Approximate values from a learned model for possibly hypothetical materials (not calculations)

Calculations on AgHgISe [P2<sub>1</sub>2<sub>1</sub>2<sub>1</sub>, no. 19] with ML-r2SCAN and r2SCAN+rVV10 yield a maximum polar LO phonon wavenumber of 231 cm⁻¹. Calculations on magnesium hexafluorozirconate [P4mm, no. 99] with ML-r2SCAN+U and HSE06 yield a maximum polar LO phonon wavenumber of 685 cm⁻¹.